Surrogate-model predictions

ML-predicted HSE06 run on cubic Y2O3 (Ia-3), Fe on Y's site next to Ge on Y's site finished: binding energy (positive if they attract) (Fe_Y(-1) + Ge_Y(-1) → Fe_Y–Ge_Y(-2)) = 0.23 eV
estimated HSE06 run on monoclinic hafnium(IV) oxide, Cd–Li defect pair (Cd(Hf)–Li(i)) finished: binding energy (positive if they attract) (Cd_Hf(0) + Li_i(+1) → Cd_Hf–Li_i(+1)) = 0.46 eV
ML-estimated HSE06 run on m-zirconium(IV) oxide, Ag–Cu defect pair (Ag(Zr)–Cu(i)) (remark: shallow levels aren't counted) finished: transition level below conduction band (-1/-2) = 2.02 eV
estimated HSE06 run on wurtzite AlN (P63mc), Nb on Al's site next to interstitial Mn (remark: shallow levels aren't counted) finished: transition level above valence band (+2/+1) = 2.7 eV
surrogate HSE06 run on calcium difluoride (#225), Ta interstitial migration, fluorite-type, net charge +5 finished: migration barrier = 3.31 eV
surrogate HSE06 run on 4H-SiC (P63mc), vacancy of C next to interstitial F (remark: shallow levels aren't counted) finished: transition level above valence band (+3/+2) = 0.43 eV
ML-estimated HSE06 run on rutile germanium(IV) oxide (#136), H–N defect pair (H(i)–N(i)) (remark: shallow levels aren't counted) finished: transition level above valence band (+1/0) = 1.51 eV
surrogate HSE06 run on zincblende gallium monoarsenide, Mg–O defect pair (Mg(Ga)–O(i)) finished: binding energy (positive if they attract) (Mg_Ga(-1) + O_i(0) → Mg_Ga–O_i(-1)) = 0.3 eV